Approximate values from a learned model for possibly hypothetical materials

1. BaAl₃B₄O₁₂ (R32): ML-r2SCAN lattice vibrational free energy at 100 K 100.7 meV atom⁻¹
2. Bi₂Te₂S (P-3c1): ML-r²SCAN+rVV10 lattice vibrational free energy at 100 K 8.7 meV atom⁻¹